Surrogate-model predictions

film of cubic Y₂C₃(100) on cubic CoGa(110) by estimated r2SCAN+rVV10 → work per unit area to separate the interface into two free surfaces 2.2 J m-2
film of hexagonal MoSe₂(0001) on monoclinic Ca₃WO₆(101̄) by estimated r2SCAN+rVV10 → work per unit area to separate the interface into two free surfaces 0.4 J m-2
Pnma Sb2S3(101) on Pnma LaFeO3(100) by estimated r2SCAN+rVV10 → work per unit area to separate the interface into two free surfaces 0.6 J m-2
film of cubic SmRh(100) on trigonal SrZn₂P₂(0001) by estimated r2SCAN+rVV10 (remark: this method failed a lab check: work of separation) → work per unit area to separate the interface into two free surfaces 2.6 J m-2
film of hexagonal Os(101̄0) on orthorhombic Nb₃B₄(001) by estimated r2SCAN+rVV10 → work per unit area to separate the interface into two free surfaces 5.4 J m-2
film of cubic TiIr₃(111) on triclinic CaGe₂O₅(010) by estimated r2SCAN+rVV10 (remark: this method failed a lab check: work of separation) → work per unit area to separate the interface into two free surfaces 1.4 J m-2
film of tetragonal Ga₂Te₅(121) on monoclinic HgCdO₂(111̄) by estimated r2SCAN+rVV10 → work per unit area to separate the interface into two free surfaces 0.6 J m-2
film of cubic Co₂MnGe(110) on cubic Si(110) by estimated r2SCAN+rVV10 (remark: this method failed a lab check: work of separation) → work per unit area to separate the interface into two free surfaces 3.5 J m-2
film of cubic NbIr₃(100) on cubic ZrW₂(100) by estimated r2SCAN+rVV10 → work per unit area to separate the interface into two free surfaces 6.3 J m-2
film of hexagonal Cd(0001) on rhombohedral Al₂O₃(011̄2) by estimated r2SCAN+rVV10 (remark: this method failed a lab check: work of separation) → work per unit area to separate the interface into two free surfaces 0.6 J m-2
film of tetragonal FeNi(001) on cubic YP(100) by estimated r2SCAN+rVV10 → work per unit area to separate the interface into two free surfaces 2.3 J m-2
film of cubic Cs(110) on cubic NbIr₃(100) by estimated r2SCAN+rVV10 → work per unit area to separate the interface into two free surfaces 1.4 J m-2
film of cubic YAg(111) on cubic K₂S(111) by estimated r2SCAN+rVV10 (remark: this method failed a lab check: work of separation) → work per unit area to separate the interface into two free surfaces 1 J m-2
film of orthorhombic TaB(010) on tetragonal InGaSb₂(100) [zincblende (110)] by estimated r2SCAN+rVV10 (remark: this method failed a lab check: work of separation) → work per unit area to separate the interface into two free surfaces 3 J m-2
film of hexagonal Ru₂B₃(101̄0) on cubic InAs(110) by estimated r2SCAN+rVV10 (remark: this method failed a lab check: work of separation) → work per unit area to separate the interface into two free surfaces 1.6 J m-2
film of cubic TbHg(110) on hexagonal Hf(101̄0) by estimated r2SCAN+rVV10 → work per unit area to separate the interface into two free surfaces 2.9 J m-2
film of tetragonal AlInP₂(112) [zincblende (110)] on cubic SrF₂(110) by estimated r2SCAN+rVV10 → work per unit area to separate the interface into two free surfaces 1 J m-2
film of cubic FeS₂(100) on monoclinic HfSe₃(001) by estimated r2SCAN+rVV10 → work per unit area to separate the interface into two free surfaces 0.3 J m-2
film of tetragonal RuO₂(110) on hexagonal Ti₂GaC(0001) by estimated r2SCAN+rVV10 → work per unit area to separate the interface into two free surfaces 5.6 J m-2
film of SiO₂(001) (P4₃2₁2) on cubic MgS(100) by estimated r2SCAN+rVV10 → work per unit area to separate the interface into two free surfaces 1.6 J m-2
film of hexagonal SrCuAs(101̄0) on orthorhombic SrN₆(011) by estimated r2SCAN+rVV10 → work per unit area to separate the interface into two free surfaces 0.5 J m-2
film of cubic YH₂(111) on rhombohedral Zr₃O(112̄3) by estimated r2SCAN+rVV10 → work per unit area to separate the interface into two free surfaces 2.1 J m-2
film of cubic SrS(100) on tetragonal CdZnTe₂(001) [zincblende (100)] by estimated r2SCAN+rVV10 → work per unit area to separate the interface into two free surfaces 0.7 J m-2
Pnma Cr3C2(001) on Cmc21 Bi2SiO5(110) by estimated r2SCAN+rVV10 (remark: this method failed a lab check: work of separation) → work per unit area to separate the interface into two free surfaces 2.1 J m-2